{"formula": "film of V2C on GaAs(001)", "xc": "ML-DFT (r2SCAN)", "specific interface energy γi [J m-2]": 1.51}
{"formula": "Ba2SrPd3O6", "sg": "Fmmm", "case": "pair of Ba_Sr and Sr_Ba antisite defects, charge: 0", "xc": "ML-DFT (r2SCAN)", "antisite pair formation energy (nearby sites) [eV]": 0.92}
{"formula": "Sr3Mg5Ag6(2 1 1) slab", "sg": "Pm-3m", "xc": "an ML model of the study of adsorption in HSE06 (starting from r²SCAN+rVV10's structures)", "HSE06 adsorption energy of S [eV]": -2.57}
{"formula": "Zr2H13C14N5O15", "sg": "P-1", "xc": "ML-r²SCAN+rVV10", "rigidity modulus [GPa]": 12.6}
{"formula": "Cd2Se5", "sg": "P1", "case": "neutral Cd vacancy, Cd-rich growth conditions", "xc": "ML-r²SCAN+rVV10", "ΔEf [eV]": 2.10}
{"formula": "Ag2CdSiTe2Se2", "sg": "C2", "xc": "ML-r²SCAN and r²SCAN+rVV10", "static dielectric constant κ": 11.1}
{"formula": "LaAuS2", "sg": "Pbcm", "case": "Mg atom occupying a La lattice site", "xc": "ML-r²SCAN+rVV10 with HSE06 band edges", "remark": "further charges may be stable", "transition level ε(1−/0) measured from the VBM [eV]": 0.18}
{"formula": "CsKCu2TeS", "sg": "P-1", "xc": "ML-DFT (r2SCAN)", "mean κ_lat at 300 K with no phonon–isotope scattering (r2SCAN phonon BTE) [W m⁻¹ K⁻¹]": 0.55}
{"formula": "NaMg2NiAg3F10", "sg": "P21", "xc": "ML-DFT (r2SCAN)", "CBM effective mass [m0]": 0.56}
{"formula": "YHIF", "sg": "R3m", "xc": "ML-r²SCAN+rVV10", "CBM effective mass [m0]": 1.44}
{"formula": "B1 LiF(100)/inverse perovskite K3AuO(110)", "xc": "ML-r²SCAN+rVV10 with HSE06 band edges", "VBO (film − the substrate) [eV]": -5.71}
{"formula": "In0.75Ga0.25As0.75Sb0.25/CdSe heterojunction, (001) orientation, at the in-plane lattice constant of InP", "xc": "ML-HSE06 + SOC", "remark": "this method failed a lab check", "CBO (second layer − the first layer) [eV]": 0.01}
{"formula": "film of cubic TmMg(100) on cubic CdS(110)", "xc": "ML-r²SCAN+rVV10", "remark": "this method failed a lab check", "ideal work of separation (W_sep) [J m-2]": 2.68}
{"formula": "Y2BiS(10-11) slab", "sg": "P63/mmc", "xc": "ML-DFT (r2SCAN)", "E_surf [J m-2]": 0.85}
{"formula": "Hf2CuC(10-13) slab", "sg": "P63/mmc", "xc": "ML-DFT (r2SCAN)", "E_vac − EF [eV]": 3.69}
{"formula": "film of CoSi2 on O-terminated diamond(001)", "xc": "ML-r²SCAN with HSE06 band edges", "remark": "this method failed a lab check", "electron Schottky barrier [eV]": 3.03}
{"formula": "Ca2YSbO6(0 1 0) slab", "sg": "P21/c", "case": "from the bulk band edges", "xc": "ML-DFT (r2SCAN)", "ionisation energy [eV]": 6.70}
{"formula": "amorphous Y43Ge36Si21 oxide", "xc": "ML-r²SCAN+rVV10", "remark": "a learned potential made the glass", "formation energy [eV/atom]": -2.90}
{"formula": "Ir(111)–single-layer SnSe2 interface", "xc": "ML-r²SCAN+rVV10", "unrelaxed separation energy per unit area [J m-2]": 2.80}
{"formula": "β-Al0.5In0.25Ga1.25O3/β-AlxIn1−xGaO3 (x = 0.5) heterojunction, (001) orientation, at the in-plane lattice constant of β-Al0.5Ga1.5O3", "xc": "an ML model of a dielectric-dependent hybrid + SOC", "remark": "this method failed a lab check", "VBO (first layer − the second layer) [eV]": -0.19}
{"formula": "Sc3Mn3B4", "sg": "P4/mbm", "xc": "ML-DFT (r2SCAN)", "rigidity modulus [GPa]": 109}
{"formula": "BaSnF6", "sg": "R-3", "case": "Al on Sn's site, in the growth that favours it most", "xc": "ML-r²SCAN with HSE06 band edges", "remark": "further charges may be stable", "defect formation enthalpy with the Fermi energy at midgap [eV]": -0.11}
{"formula": "glassy B0.51Mo0.37N0.12", "xc": "ML-DFT (r2SCAN)", "remark": "a learned potential made the glass; the modulus is about 15% above a fully relaxed glass's", "elastic modulus (E) [GPa]": 265}
{"formula": "TmSc3H4S3O16", "sg": "P2", "xc": "ML-DFT (r2SCAN)", "mean κ_lat at 300 K with no phonon–isotope scattering (r2SCAN phonon BTE) [W m⁻¹ K⁻¹]": 1.89}